# Output of a DFT surrogate for real and hypothetical materials (not simulated directly)

amorphous H39Bi40Ta15O6 at 2.219 g/cm³ by ML-r2SCAN+rVV10 (remark: a learned potential made the glass) => mean bond length 2.359 Å
amorphous ZrPtSiP alloy (atomic ratio Zr:Pt:Si:P = 68:4:6:22) by ML-r2SCAN (remark: a learned potential made the glass) => mean bond length 3.046 Å
a-W–Ti–Ta–Hf–O (9.6 at.% W, 7.3 at.% Ti, 6.7 at.% Ta, 5.5 at.% Hf and 71 at.% O) by ML-r2SCAN+rVV10 (remark: a learned potential made the glass) => mean bond length 1.940 Å
amorphous FeNiSiB alloy (atomic ratio Fe:Ni:Si:B = 48:29:11:12) by ML-r2SCAN (remark: a learned potential made the glass) => mean bond length 2.479 Å
a-Zr–Y–Hf–O (19.2 at.% Zr, 9.1 at.% Y, 6.6 at.% Hf and 65.2 at.% O) by ML-r2SCAN+rVV10 (remark: a learned potential made the glass) => mean bond length 2.175 Å
a-Ga–Zn–O (34.7 at.% Ga, 6.6 at.% Zn and 58.7 at.% O) by ML-r2SCAN+rVV10 (remark: a learned potential made the glass) => mean bond length 1.902 Å
a-PdSi₃ (2.320 g/cc) by ML-r2SCAN+rVV10 (remark: a learned potential made the glass) => mean bond length 2.314 Å
amorphous Co49Fe24Zr10Ta17 by ML-r2SCAN (remark: a learned potential made the glass) => mean bond length 2.677 Å
a-IrBC (atomic ratio Ir:B:C = 10:26:64, 2.851 g/cc) by ML-r2SCAN+rVV10 (remark: a learned potential made the glass) => mean bond length 1.648 Å
a-Te–Zn–Al–Bi–O (25.41 at.% Te, 9.58 at.% Zn, 1.1 at.% Al, 0.74 at.% Bi and 63.17 at.% O) by ML-r2SCAN+rVV10 (remark: a learned potential made the glass) => mean bond length 1.968 Å
a-Si–Al–Ga–O (25.5 at.% Si, 8 at.% Al, 1.4 at.% Ga and 65.1 at.% O) by ML-r2SCAN+rVV10 (remark: a learned potential made the glass) => mean bond length 1.658 Å
a-Si–Al–B–O–N (28.7 at.% Si, 5.9 at.% Al, 4.7 at.% B, 35.8 at.% O and 24.9 at.% N) by ML-r2SCAN+rVV10 (remark: a learned potential made the glass) => mean bond length 1.674 Å